Estimated by a model fitted to DFT

wurtzite GaN, extra N atom between lattice sites in the first coordination shell of the F_i defect by estimated HSE06 → binding energy (attraction positive) for F_i(0) + N_i(+1) → F_i–N_i(+1) 1.53 eV
4H-SiC, nearest-neighbor pair of palladium substituting for carbon and carbon replacing a silicon atom by ML-HSE06 → binding energy evaluated at the conduction band's bottom 1.91 eV
bixbyite In2O3 [Ia-3], F on O's site next to interstitial Li by estimated HSE06 → binding energy (Fermi level at the conduction band's bottom) -0.35 eV
Hf0.5Zr0.5O2 in hafnia's polar orthorhombic form, with Hf and Zr in alternate (001) planes, substitutional Ag on the Zr sublattice paired with a N atom at an interstitial site by ML-predicted HSE06 → binding energy of the -4 complex -0.11 eV
m-HfO2, nearest-neighbour configuration of In occupying one Hf site and substitutional K on the Hf site by surrogate HSE06 → E_B (neutral) 1.34 eV
β-Ga2O3, complex of substitutional Ca on the Ga sublattice and a V_Ga vacancy by estimated HSE06 → reaction energy gain for Ca_Ga(0) + v_Ga(+1) → Ca_Ga–v_Ga(+1) 1.48 eV
anatase TiO2, extra, interstitial H atom paired with a Li interstitial by surrogate HSE06 → complex binding energy with E_F at the host's own trapped hole's level -0.02 eV
zincite (ZnO), complex of chlorine at an oxygen site and titanium on the zinc site by ML-estimated HSE06 → binding energy for Cl_O(+1) + Ti_Zn(+2) → Cl_O–Ti_Zn(+3) -1.26 eV
α-quartz SiO2, Ag_Si-Cu_i complex by estimated HSE06 → binding energy associated with Ag_Si(0) + Cu_i(+1) → Ag_Si–Cu_i(+1) 3.1 eV
antiferrodistortive SrTiO3, Ga_Ti-F_i pair by ML-HSE06 → binding energy (positive if they attract) (Fermi level at the conduction band's bottom) 0.04 eV
hexagonal La2O3, complex of Ti replacing a La atom and an O_i interstitial by ML-predicted HSE06 → binding energy of the pair in charge state -2 0.64 eV
wurtzite AlN, germanium replacing an aluminum atom next to a Te_N substitution by estimated HSE06 → neutral complex dissociation energy 2.6 eV
corundum (Al2O3), N-on-O substitution next to a single W atom replacing Al by ML-predicted HSE06 → energy gain upon N_O(+1) + W_Al(+3) → N_O–W_Al(+4) -0.67 eV
hafnon, HfSiO4, P-on-O substitution and one Fe atom in place of a host Si atom side by side by ML-estimated HSE06 → reaction energy gain for Fe_Si(-1) + P_O(+2) → Fe_Si–P_O(+1) 3.02 eV
cubic Sc2O3 [Ia-3], Na interstitial in the first coordination shell of K substituting for Sc by surrogate HSE06 → binding energy associated with K_Sc(-2) + Na_i(+1) → K_Sc–Na_i(-1) 0.71 eV
zinc-blende CdTe, La on Cd's site next to Se on Te's site by estimated HSE06 → binding energy (Fermi level at the conduction band's bottom) 0.19 eV